Properties predicted by machine learning for real and hypothetical materials (not first-principles results):

1. NiMoO$_4$ (P2$_1$/c): ML-r2SCAN+U ΔE to next CB (same spin) 0.00 eV
2. CuGeAs$_2$ (I$\bar{4}$2d): ML-DFT-r2SCAN reflection dip wavelength λ$_{dip}$ 581 nm
3. RbNa2Pb2Br7 (I4/mmm): ML-r2SCAN shifted to the HSE06 gap + SOC coefficient of direct absorption for 589 nm light 3.4 per μm
4. ordered Hf$_{0.8}$Ti$_{1.2}$VAu$_2$O$_{10}$ (P$\bar{1}$): ML-r2SCAN+U shifted to the HSE06 gap long-wavelength birefringence 0.32
5. ScFeRuP$_2$ (I$\bar{4}$m2): ML-DFT-r2SCAN absorption cross section per unit volume of a small sphere in water from 700 to 1350 nm 6.42 μm²/μm³
6. Tb$_3$Cu$_4$Si$_4$ (Immm): ML-DFT-r2SCAN density of states at the Fermi energy 0.201 per eV per atom
7. ZnScIn$_2$ (P4/mmm): ML-DFT-r2SCAN 11 component of the elastic stiffness tensor in Voigt notation 134 GPa
8. Al$_4$Ga$_8$Bi$_3$As$_3$ (C2/c): ML-DFT-r2SCAN lowest principal unscreened plasma frequency 1.69 eV
9. Zr$_2$Be$_{12}$Tl$_3$S$_{12}$ (P1): ML-DFT-r2SCAN formation energy with SOC -0.94 eV atom⁻¹
10. LaCu$_3$S$_3$ (R$\bar{3}$), at 300 K: ML-DFT-r2SCAN lattice thermal diffusivity 0.66 mm²/s
11. Ba2LaAg3SnSb2 (P63mc): ML-DFT-r2SCAN ε$_2$ at 2 eV excluding the intraband (Drude) term 18.6
12. Cs$_2$Sn(OH)$_6$ (R$\bar{3}$): ML-DFT-HSE06 predicted band gap with SOC 5.53 eV
13. BaMn$_2$Nb$_6$Ru$_9$ (I4mm): ML-DFT-r2SCAN 44 component of the elastic stiffness tensor in Voigt notation 60.2 GPa
14. Li$_2$PdO$_2$ (Immm), substitutional carbon impurity at the oxygen site: ML-r2SCAN with HSE06 band edges (remark: further charges may be stable) charge-state transition level (-/0) under the CBM 0.97 eV
15. AsCuPtS$_3$ (P2$_1$2$_1$2$_1$): ML-r2SCAN shifted to the HSE06 gap + SOC direct absorption onset at α = 1 μm⁻¹ 1.51 eV
16. SnGeTe$_3$ (C2/m): ML-r2SCAN+rVV10 K/μ 2.10
17. ZrRu$_2$Zn (P4/mmm): ML-DFT-r2SCAN reflectivity at 633 nm 41.7 %
18. BaCu$_4$Au$_8$ (I4/mmm): ML-DFT-r2SCAN ρ$_{calc}$ 14.4 g cm⁻³
19. Mg$_8$MoZn$_2$ (C2/m): ML-DFT-r2SCAN best-axis ρλ 17.5 ×10⁻¹⁶ Ω m²
20. NaMgZn$_2$H$_7$ (Pmmm): ML-DFT-r2SCAN highest longitudinal-optic (LO) polar mode frequency 1805 cm-1
21. CaSrBiSbO$_6$ (P$\bar{1}$): ML-DFT-HSE06 predicted smallest direct band-gap energy E$_g$,dir 3.96 eV
22. TlBaPSe$_4$ (P2$_1$/m): ML-r2SCAN+rVV10 shifted to the HSE06 gap refractive index n (λ = 589 nm) 2.76
23. RbBaF$_3$ (Pm$\bar{3}$m): ML-DFT-r2SCAN dE_g/dP 46 meV/GPa
24. BiMnGa$_2$S$_6$ (C2/c): ML-r2SCAN+rVV10 saturation magnetic polarisation J$_s$ 0.203 T